# Output of a DFT surrogate

With ML-r2SCAN with HSE06's shift, we obtain for a-Al0.43Si0.31P0.26O0.98N0.62 (remark: a learned potential made the glass; this method failed a lab check) a predicted E_g (Tauc) of 5.36 eV. Calculations on Rb2CoH6 in Fm-3m, #225 with ML-HSE06 yield an optical permittivity ε_opt of 2.68. Calculations on a-Ge7As21Te26Se46 (at.%) with ML-r2SCAN+D3 (remark: a learned potential made the glass) yield a predicted band gap (tail states excluded) of 1.37 eV. With ML-r2SCAN, we obtain for ZrNi4Zn3 in Im-3m a predicted electronic band gap of 0.00 eV.